Estimates, from a fitted model

ML-estimated bulk modulus [GPa]:
Er₂Zr₁.₈₈Hf₀.₁₂O₇ = 172
CuEu(FeAs)₄ = 78
K₂O₂Zn = 48.4
zirconium monogermanide = 130
CaCeO₃ = 120
LaZrTiAg = 64
Y₂Ru₇B₃ = 223
Li3GaSiO5 (Pna21) = 84
Y₃AlO = 88
Nb₃Fe = 204
antimony pentabromide (P1̄) = 8.0
Mg₀.₉₇₅Al₀.₀₂₅₅Ga₀.₀₇₆₅Ge₀.₉₂₂O₂.₉₇₄ = 159
Fe₁.₉₆₉P₀.₀₁₁₂Te₀.₀₀₇₅O₃ = 210
Fe₅La₃O₁₂ = 140
CMnTa₂ = 239
Nd₃GaN (Pm3̄m) = 78
BaHg3 (I4/mcm) = 33.1
Hf₇N₈ = 252
NdFe₃O₆ = 158
Ti₀.₉₈Nb₀.₀₂C = 243
LiP₄Ir = 128
F2 = 4.01
LaRu₄S₁₂ = 110
SrNiGe₂O₆ = 109